- interface of PbGeO<sub>3</sub> with CaSnO<sub>3</sub> grown on SrTiO<sub>3</sub>(001): an ML model of a dielectric-dependent hybrid + spin-orbit coupling (remark: this method failed a lab check) conduction band offset ΔE<sub>c</sub> (positive if lower in PbGeO<sub>3</sub>) 2.79 eV
- LaRuSc<sub>4</sub> in P4/mmm: ML-r2SCAN meta-GGA Drude plasma energy ħΩ_p 2.62 eV
- F<sub>8</sub>H<sub>2</sub>KNp in P-1: ML-r2SCAN meta-GGA ε(0) 6.09
- BaLa<sub>3</sub>Mn<sub>4</sub>O<sub>12</sub> in Pmm2, Mn–Ba antisite pair, charge: 0: ML-r²SCAN+U defect formation energy E<sub>form</sub> of a closely spaced antisite pair 4.02 eV
- Ca<sub>5</sub>In<sub>2</sub>N<sub>4</sub>Nd<sub>2</sub>Zn<sub>4</sub> in Fm-3m: ML-r2SCAN meta-GGA electrical resistivity at 300 K 64 μΩ-cm
- Cs<sub>3</sub>O<sub>5</sub>Re in P-42<sub>1</sub>m: ML-r²SCAN0 ε(0) 8.3
- Im-3m Ta(110) on P63mc ZnO(0001)A: ML-r²SCAN+rVV10 (remark: this method failed a lab check) ideal work of separation (W<sub>sep</sub>) 3.63 J/m²
- Br<sub>2</sub>NiO<sub>6</sub> in P-1: ML-r²SCAN+U+rVV10 bulk modulus 31.4 GPa
- Al in P6/mmm, dilute Sc impurity: ML-r2SCAN meta-GGA solution energy referenced to the solute's elemental chemical potential -1.25 eV
- Zr5Sb4 in P63/mcm: ML-r2SCAN meta-GGA (remark: without LO-TO splitting) top zone-centre optical mode 240 cm^-1
- amorphous silicon aluminum oxynitride (Si<sub>0.55</sub>Al<sub>0.45</sub>O<sub>1.226</sub>N<sub>0.366</sub>): an ML model of a learned potential mass per unit volume 2.69 g cm⁻³
- Mo<sub>3</sub>Rh deposited on a-ZrO<sub>2</sub>: ML-r2SCAN meta-GGA (remark: a learned potential made the glass) W<sub>sep</sub> (unrelaxed) 2.85 J/m²
- amorphous Zr35Y34Ta31 oxide: ML-r²SCAN+rVV10 (remark: a learned potential made the glass) elastic modulus 118 GPa
- Ba<sub>2</sub>S<sub>4</sub>Si in P2<sub>1</sub>/m, (10-1) surface, from the bulk band edges: ML-r²SCAN+rVV10 E<sub>vac</sub> − E<sub>VBM</sub> 4.60 eV
- Hf2AuPd2 in C2/m: ML-r2SCAN meta-GGA formation energy -0.71 eV/atom
- crystalline HfWN<sub>2</sub> deposited on a-ZrO<sub>2</sub>, interfacial oxygen 4.5 nm⁻²: ML-r2SCAN meta-GGA (remark: a learned potential made the glass) W<sub>sep</sub> (unrelaxed) 5.10 J/m²
- Au<sub>4</sub>CaMg<sub>2</sub> in I4/mmm, (112) surface: ML-r2SCAN meta-GGA specific surface energy 0.88 J/m²
- interface of GaAs with In<sub>0.3125</sub>Al<sub>0.375</sub>Ga<sub>0.3125</sub>P grown on Si<sub>0.5</sub>Ge<sub>0.5</sub>(001): ML-HSE06 + spin-orbit coupling (remark: this method failed a lab check) conduction band offset ΔE<sub>c</sub> (positive if lower in GaAs) 0.05 eV
- BaO in Fm-3m: ML-r2SCAN meta-GGA clamped-ion permittivity ε<sub>∞</sub> computed with the r2SCAN functional 4.00
- amorphous La<sub>0.7</sub>Pb<sub>0.21</sub>Zr<sub>0.09</sub>O<sub>1.44</sub>: ML-r²SCAN with HSE06's shift (remark: a learned potential made the glass; this method failed a lab check) predicted optical band gap E<sub>g</sub> from the Tauc plot 3.25 eV
- In0.3125Ga0.6875P/AlAs0.9375P0.0625 on Al0.75Ga0.25As(001): ML-HSE06 + spin-orbit coupling (remark: this method failed a lab check) valence band offset ΔE<sub>v</sub> (positive if lower in AlAs<sub>0.9375</sub>P<sub>0.0625</sub>) 0.19 eV
- N in Cu at 900 K: ML-r2SCAN meta-GGA free energy of solute segregation to grain boundaries -0.56 eV
- interface of In<sub>0.5625</sub>Al<sub>0.4375</sub>As<sub>0.875</sub>P<sub>0.125</sub> with InGaP (In content 68.75%) grown on GaSb(001): ML-HSE06 + spin-orbit coupling (remark: this method failed a lab check) conduction band offset ΔE<sub>c</sub> (positive if lower in In<sub>0.5625</sub>Al<sub>0.4375</sub>As<sub>0.875</sub>P<sub>0.125</sub>) -0.12 eV
- SiO<sub>2</sub> (001) (P4<sub>1</sub>2<sub>1</sub>2) deposited on CaCl<sub>2</sub> (100) (Pnnm): ML-r²SCAN+rVV10 with HSE06 band edges valence band offset ΔE<sub>v</sub> (positive if lower in CaCl<sub>2</sub>) -1.31 eV